According to ML-r2SCAN, MgSe8Zn7 in C2 has a maximum phonon frequency of 313 cm^-1.

At the ML-r2SCAN shifted to the HSE06 gap level, CCaCrO5 in Pbca shows a Δn (long-wavelength limit) of 0.122.

According to ML-r2SCAN, AgBaCuIn in P4/nmm has an intensity reflection coefficient at 633 nm of 67.0 %.

According to ML-r2SCAN, Co4Ge2Hf in P42/mnm has a ρλ product along the best axis of 12.7 ×10⁻¹⁶ Ω m².

At the ML-r2SCAN level, B6Ge5Ir10Nb6Y3 in Cc shows a speed of sound (longitudinal) of 5.56 km s⁻¹.

According to ML-r2SCAN, Cu2MgSe2SiTe2 in P-1 has a V/N of 25.0 Å3/atom.

According to ML-r2SCAN, Zn2MoRh in P4/mmm has a mean-field critical temperature of 175 K.

At the ML-r2SCAN level, HfPdRh2 in P4/mmm shows a L* of 72.7.

According to ML-r2SCAN, ε-Fe2N-type CV2 has a first-moment Debye temperature of 754 K.

According to ML-r2SCAN, AgGe5Pd6 in Immm has an intensity reflection coefficient at 550 nm of 60.7 %.

At the ML-r2SCAN level, amorphous Cu81La11Ni8 (remark: a learned potential made the glass) shows an average atomic coordination of 11.7.

According to ML-r2SCAN+rVV10, InAs(110) with a TlBiS2(0001) overlayer has a shortest interatomic distance across the interface of 2.95 Å.

At the ML-r2SCAN+U level, Ni30O32SbZn in P4/mmm shows an energy separation to the next valence band of the same spin of 0.451 eV.

According to ML-HSE06+SOC, the AlAs/In0.125Al0.875As0.8125P0.1875 heterojunction on GaP(001) has an estimated Eg(first layer) of 1.60 eV.

At the ML-r2SCAN level, Al2Ba3Ir2O12 in Pn-3m shows a vibrational Helmholtz free energy at 50 K of 63.8 meV per atom.

At the ML-r2SCAN level, Ag7Cu in P4/mmm shows a bulk resistivity times mean free path along the axis where the product is largest of 9.4 ×10⁻¹⁶ Ω m².